# Values estimated by a neural network

orthorhombic SrSiAsP (I212121), lithium atom occupying a strontium lattice site (Li_Sr) | ML-DD-RSH-CAM (remark: further charges may be stable) | acceptor ionization energy (0/−1) 0.03 eV
Sn2O(CO3) (P212121), Al on C's site | ML-r²SCAN with HSE06 band edges (remark: further charges may be stable) | acceptor ionization energy (0/−1) 0.79 eV
Ga2Te3P2Se5 (C2), Te vacancy | ML-r²SCAN+rVV10 with HSE06 band edges (remark: further charges may be stable) | acceptor ionization energy (0/−1) 1.03 eV
monoclinic Ga2SrGe2O8 (P21/c), zinc atom occupying a gallium lattice site (Zn_Ga) | ML-HSE06 (remark: further charges may be stable) | acceptor ionization energy (0/−1) 1.29 eV
triclinic Ga2AcCaP3 (P-1), germanium atom occupying a phosphorus lattice site (Ge_P) | ML-r²SCAN with HSE06 band edges (remark: further charges may be stable) | acceptor ionization energy (0/−1) 0.09 eV
monoclinic WSr2O4S (P21/c), hafnium atom occupying a tungsten lattice site (Hf_W) | ML-r²SCAN with HSE06 band edges (remark: further charges may be stable) | acceptor ionization energy (0/−1) 0.84 eV
orthorhombic AlSr3Sb3 (Cmce), cobalt atom occupying an aluminum lattice site (Co_Al) | ML-r²SCAN+rVV10 with HSE06 band edges (remark: further charges may be stable) | acceptor ionization energy (0/−1) 0.33 eV
Cd2P2O7·2H2O (P-1), Ga on Cd's site | ML-DD-RSH-CAM (remark: further charges may be stable) | acceptor ionization energy (0/−1) 6.99 eV
monoclinic IrPS (P21/c), sulfur vacancy (V_S) | ML-HSE06 (remark: further charges may be stable) | acceptor ionization energy (0/−1) 1.72 eV
rhombohedral TiS2 (R-3m), arsenic atom occupying a sulfur lattice site (As_S) | ML-HSE06 (remark: further charges may be stable) | acceptor ionization energy (0/−1) 0.17 eV
orthorhombic Zn2HgS3 (Fdd2), sulfur on the zinc site (S_Zn) | ML-r²SCAN with HSE06 band edges (remark: further charges may be stable) | acceptor ionization energy (0/−1) 1.63 eV
cubic MgTe2 (Pa-3), nitrogen atom occupying a tellurium lattice site (N_Te) | ML-HSE06 (remark: further charges may be stable) | acceptor ionization energy (0/−1) 0.06 eV
tetragonal SrKP (P4/nmm), germanium atom occupying a phosphorus lattice site (Ge_P) | ML-HSE06 (remark: further charges may be stable) | acceptor ionization energy (0/−1) 1.22 eV
rhombohedral SnNi2ZrScSb (R3m), rhodium atom occupying a zirconium lattice site (Rh_Zr) | ML-HSE06 (remark: further charges may be stable) | acceptor ionization energy (0/−1) 0.27 eV
orthorhombic ordered MgSe0.75S0.25 (Pmn21), nitrogen atom occupying a sulfur lattice site (N_S) | ML-r²SCAN+rVV10 with HSE06 band edges (remark: further charges may be stable) | acceptor ionization energy (0/−1) 0.95 eV
monoclinic GaCsTe2 (C2/m), gallium on the cesium site (Ga_Cs) | ML-r²SCAN+rVV10 with HSE06 band edges (remark: further charges may be stable) | acceptor ionization energy (0/−1) 1.44 eV